Estimates, from a fitted model

# ML-estimated volume per atom [Å³]; ML-estimated hardness [GPa]; ML-estimated Debye temperature θ_D [K]
Na₀.₉₂K₀.₀₈Fe₂P₂H₅O₁₁ (space group P2₁/c) 9.90 4.8 508
Ga₂H₅PNCl 14.21 1.6 248
CsGdSe₂ 32.8 1.5 195
Pr3BiS3Se3 25.3 2.2 237
Sc₂CuS₄ 19.47 3.9 341
LiH₂CI₃N₂ 22.3 1.0 144
YbVSn₄ 22.8 2.6 231
Sr2NdSbO6 14.63 6.8 437
PrNi3B 13.11 6.2 331
Rb₃Li₂TiAs₃ (space group Cmce) 27.6 2.6 212
K₁.₄₄Li₂Eu₀.₅₆Ta₃O₁₀ 12.27 8.0 451
Sb₄Se₅Br₂ 28.3 0.68 158
BaI2O8 (space group Pbca) 15.80 2.4 243
Gd₃Mg₀.₅Sn₀.₁Si₀.₉S₇ 21.4 4.1 290
SnH₈C₅SCl₃O (space group P1̄) 13.95 1.1 203
Cu₃Si₄N₂₀H₁₂ 10.04 4.3 417
ErOs₀.₆₈Si₂.₃₂C 14.87 10 403
PH₆AuO₄N₂F₆ (space group Pa3̄) 11.08 1.0 219
AlBi₂Se₂BrI₄ 34.7 0.8 125
Cu0.53Zn0.47Cr2S4 (space group Fd-3m) 17.44 5.3 369
Rb₂ZrF₂(SeO₃)₂ 17.24 2.3 264
W₆Pd 15.70 9 344
Fe₁.₉V₀.₁O₃ 10.21 8 564
MgGa₂Te₂O₂ 21.7 3.5 241